Machine-learning estimates, not calculations

At the surrogate r²SCAN+rVV10 level, a Cd(0001) coating on scheelite-type PbWO₄(101) (remark: this method failed a lab check: a work of adhesion's change between two substrates) shows an interfacial work of separation of 0.43 J/m^2. At the surrogate r²SCAN+rVV10 level, ScAlN₂(110) [wurtzite (10-10)] with an YPd₃(110) overlayer (remark: this method failed a lab check: work of separation) shows an interfacial work of separation of 2.3 J/m^2. At the surrogate r²SCAN+rVV10 level, LuMg(110) with an YbHg(110) overlayer shows an interfacial work of separation of 2.29 J/m^2. At the surrogate r²SCAN+rVV10 level, Fm-3m Al(111) on Fm-3m K2SnCl6(110) (remark: this method failed a lab check: work of separation) shows an interfacial work of separation of 0.58 J/m^2. At the surrogate r²SCAN+rVV10 level, NbSe₂(0001) with a Lu(0001) overlayer shows an interfacial work of separation of 3.67 J/m^2. At the surrogate r²SCAN+rVV10 level, Fd-3m ScNi2(111) on P-3m1 Li2CeP2(0001) (remark: this method failed a lab check: work of separation) shows an interfacial work of separation of 1.93 J/m^2. According to surrogate r²SCAN+rVV10, Cr₅B₃(101) with a Sm(0001) overlayer has an interfacial work of separation of 3.92 J/m^2. At the surrogate r²SCAN+rVV10 level, tetragonal MoO₂(101) with a Nb₃Ge(110) overlayer shows an interfacial work of separation of 3.56 J/m^2. At the surrogate r²SCAN+rVV10 level, orthorhombic perovskite BaTiO₃(010) with a Na₂PtO₂(001) overlayer shows an interfacial work of separation of 0.7 J/m^2. At the surrogate r²SCAN+rVV10 level, Fm-3m Co2FeAl(100) on Fm-3m Co2MnAl(111) shows an interfacial work of separation of 5.05 J/m^2. At the surrogate r²SCAN+rVV10 level, Fd-3m ScNi2(111) on P63/mmc Na3P(10-10) (remark: this method failed a lab check: work of separation) shows an interfacial work of separation of 1.79 J/m^2. At the surrogate r²SCAN+rVV10 level, a Co(0001) coating on anti-CdI2-type Nb₂C(011̄2) (remark: this method has passed no lab check, and failed one on pairs that react) shows an interfacial work of separation of 3.6 J/m^2. According to surrogate r²SCAN+rVV10, Ti₅Se₄(100) with a Nb₃B₄(001) overlayer has an interfacial work of separation of 1.87 J/m^2. According to surrogate r²SCAN+rVV10, Sc₂O₂S(0001) with a Ni₃N(101̄1) overlayer (remark: this method failed a lab check: work of separation) has an interfacial work of separation of 1.65 J/m^2. At the surrogate r²SCAN+rVV10 level, InPS₄(100) with a ThSe₂(101) overlayer shows an interfacial work of separation of 0.42 J/m^2. According to surrogate r²SCAN+rVV10, LaFeO₃(110) with a Sr₂Sn(100) overlayer has an interfacial work of separation of 1.98 J/m^2. At the surrogate r²SCAN+rVV10 level, VIr₃(100) with an Ag₃Sn(001) overlayer shows an interfacial work of separation of 3.44 J/m^2. At the surrogate r²SCAN+rVV10 level, a CuZn(110) coating on Y-terminated aluminium diboride-type YB₂(112̄1) (remark: this method has passed no lab check, and failed one on pairs that react) shows an interfacial work of separation of 2.08 J/m^2. At the surrogate r²SCAN+rVV10 level, RhSi(110) with a BaMoO₃(110) overlayer shows an interfacial work of separation of 1.41 J/m^2. According to surrogate r²SCAN+rVV10, Rb₂O(111) with a NaCl(100) overlayer has an interfacial work of separation of 0.22 J/m^2. According to surrogate r²SCAN+rVV10, SnO₂(110) with a V₃Sn(110) overlayer (remark: this method failed a lab check: work of separation) has an interfacial work of separation of 3.8 J/m^2. At the surrogate r²SCAN+rVV10 level, Gd₂BiO₂(101) with a PrCd(110) overlayer shows an interfacial work of separation of 1.65 J/m^2. At the surrogate r²SCAN+rVV10 level, ZrSi₂(010) with a Ra(110) overlayer shows an interfacial work of separation of 1.93 J/m^2. According to surrogate r²SCAN+rVV10, CuPN₂(100) with a V₂AlC(0001) overlayer (remark: this method failed a lab check: work of separation) has an interfacial work of separation of 3.75 J/m^2.